According to ML-r2SCAN+rVV10, Zn2Se7Cl6 [P1, no. 1] has a hole mass of 3.7 m_e.